Throughout this document, values are a machine-learned model's estimates of what the named functional would produce, not calculations or measurements. Some random noise has been added.

Density functional theory with ML-HSE06 puts the binding energy (neutral pair relative to its separate neutral parts, positive if bound) for a defect pair in silicon with interstitial S next to substitutional P at 0.7 eV.
The table lists the ML-HSE06 pair binding strength (energy by which the neutral pair lies below its separate neutral constituents) for one Zr atom in place of a host Si atom with Zn on a host lattice site as its nearest neighbour in silicon as 1.2 eV.
For Si2N2O (Cmc21) with a vacant O site sitting right next to the vanadium interstitial, the ML-HSE06 neutral-pair binding energy is 2.6 eV.
For a defect pair in Si with the O-on-Si substitution next to the N_i defect, the defect binding energy (pair and separate parts all uncharged, positive means bound) at the ML-HSE06 level of theory is 2.85 eV.
In this work, the interfacial work of separation for CoAl(110) on Mo-ended Mo3Si(001) (A15 structure) with N at an areal density of 8.4 nm^-2 where the two meet (remark: this method has passed no lab check, and failed one on pairs that react) at the ML-r2SCAN+rVV10 level is about 2.9 J/m².
The work of separation after relaxation obtained with ML-r2SCAN+rVV10 for an interface holding B impurities at 4.5e14 cm⁻² between Mo(110) and Sr-ended orthorhombic perovskite-type SrHfO3(101) (remark: this method failed a lab check: a work of adhesion's change between two substrates) is 1.89 J/m2.
